These calculated values have been blurred a little, so none is exact

GaAs (gallium monoarsenide) [#216], As-vacancy-assisted migration of As-site P, zinc-blende, singly negative by approximate HSE => E$_{mig}$ for 3D diffusion 2.84 eV
AlAs (aluminium arsenide) [#216], Al-vacancy-assisted migration of Al-site In, zinc-blende, triply negative by approximate r²SCAN => E$_{mig}$ for 3D diffusion 1.76 eV
Ga$_{2}$O$_{3}$ (gallium sesquioxide) [#12], Ni$_\text{i}$ diffusion, β-phase, doubly positive, unpaired electrons: 2 by approximate HSE => migration energy along [0 1 0] 0.12 eV
Si$_{3}$N$_{4}$ (trisilicon tetranitride) [#176], N-vacancy-assisted migration of N-site P, β-phase, singly positive by approximate r²SCAN (remark: At the highest saddle the closed shell isn't the lowest electronic state) => migration energy along [0 0 1] 4.34 eV
ZnO [P63mc], S migration by the vacancy mechanism, wurtzite, on O's site, paired with a vacancy of O, charge 0 by approximate HSE (remark: In r2SCAN, at the highest saddle, a mostly filled level lies 0.18 eV above the host's conduction edge, so with that method's gap the defect may not hold this charge there) => migration barrier in the (0 0 1) plane 2.96 eV
Ir [Fm-3m], H migration by the interstitial mechanism, fcc by approximate r²SCAN => E$_{mig}$ for 3D diffusion 0.62 eV
ZnTe (zinc telluride) [#216], H$_\text{i}$ diffusion, zinc-blende, singly negative by approximate r²SCAN => E$_{mig}$ for 3D diffusion 1.4 eV
SiC [P63mc], B migration by the interstitial mechanism, 4H, charge +1 by approximate r²SCAN => migration barrier in the (0 0 1) plane 1.03 eV
BN (boron nitride) [#216], Pt$_\text{i}$ diffusion, zinc-blende, net charge 0 by approximate HSE => E$_{mig}$ for 3D diffusion 4.07 eV
LiTaO$_{3}$ (lithium metatantalate) [#161], P$_\text{i}$ diffusion, rhombohedral, net charge +5 by approximate r²SCAN (remark: In r2SCAN a form with the displaced host atom further from the guest, or the host further rearranged, lies up to 1.1 eV below the lowest compact form; The lowest form's or the saddle's largest moves, in the smaller cell and then in HSE06, add up to over 0.8 Å, so HSE06's value is less sure) => E$_{mig}$ for 3D diffusion 2.69 eV
Sc$_{2}$O$_{3}$ (scandium sesquioxide) [#206], Ti$_\text{i}$ diffusion, bixbyite, net charge +4 by approximate r²SCAN (remark: r2SCAN's barrier changed by -0.44 eV from the smaller supercell to the larger, so it may not be converged in the cell's size; In r2SCAN a form with the displaced host atom further from the guest, or the host further rearranged, lies up to 0.1 eV below the lowest compact form) => E$_{mig}$ for 3D diffusion 1.76 eV
MoS$_{2}$ (moly disulfide) [#194], In$_\text{i}$ diffusion, bulk 2H, singly positive by approximate r²SCAN (remark: r2SCAN's barrier changed by -0.25 eV from the smaller supercell to the larger, so it may not be converged in the cell's size) => migration barrier in the (0 0 1) plane 1.56 eV
CoSi$_{2}$ (cobalt disilicide) [#225], Co-vacancy-assisted migration of Co-site Ru, fluorite-type by approximate r²SCAN => E$_{mig}$ for 3D diffusion 2.65 eV
WS$_{2}$ (tungsten(IV) sulfide) [#194], Ag$_\text{i}$ diffusion, bulk 2H, singly positive by approximate r²SCAN => migration barrier in the (0 0 1) plane 0.23 eV
ZnSe (zinc monoselenide) [#216], Ar$_\text{i}$ diffusion, zinc-blende, net charge 0 by approximate r²SCAN => E$_{mig}$ for 3D diffusion 0.46 eV
GeO$_{2}$ (germanium(IV) oxide) [#136], Pd$_\text{i}$ diffusion, rutile, net charge 0 by approximate r²SCAN => migration energy along [0 0 1] 0.22 eV